Rough figures, taken from calculations and perturbed at random

## gallium(III) nitride, Be–Fe defect pair ($\mathrm{Be_{Ga}}$–$\mathrm{Fe_{Ga}}$)
approximate HSE06 results
E$_{b}$ (($\mathrm{Be_{Ga}}$-$\mathrm{Fe_{Ga}}$)[0] formed from $\mathrm{Be_{Ga}}$[0] + $\mathrm{Fe_{Ga}}$[0], positive means attraction): 0.33 eV

## 4H-silicon carbide, Ga–Sc defect pair ($\mathrm{Ga_{Si}}$–$\mathrm{Sc_{Si}}$)
approximate HSE06 results
E$_{b}$ (($\mathrm{Ga_{Si}}$-$\mathrm{Sc_{Si}}$)[0] formed from $\mathrm{Ga_{Si}}$[0] + $\mathrm{Sc_{Si}}$[0], positive means attraction): 0.23 eV

## IGZO [No. 10], W–vacancy defect pair ($\mathrm{W_{In}}$–$\mathrm{V_{In}}$), an ordered alloy
approximate HSE06 results
remark: the host may rearrange around v_In(0)
E$_{b}$ (neutral defects, positive means attraction): 6.94 eV

## alpha-Al2O3 [R-3c], C on O's site next to Ti on Al's site
approximate HSE06 results
remark: C_O–Ti_Al(+5) may not be converged; C_O(+4) may not be converged
E$_{b}$ (($\mathrm{C_{O}}$-$\mathrm{Ti_{Al}}$)[5+] formed from $\mathrm{C_{O}}$[4+] + $\mathrm{Ti_{Al}}$[+], positive means attraction): -1.86 eV

## HfO2 [Pca21], Zr on Hf's site next to Zr on Hf's site
approximate HSE06 results
E$_{b}$ (($\mathrm{Zr_{Hf}}$-$\mathrm{Zr_{Hf}}$)[0] formed from $\mathrm{Zr_{Hf}}$[0] + $\mathrm{Zr_{Hf}}$[0], positive means attraction): -0.15 eV

## wurtzite ZnO [P63mc], Al on Zn's site next to interstitial H
approximate HSE06 results
E$_{b}$ (E$_{F}$ at the CBM, positive means attraction): -0.62 eV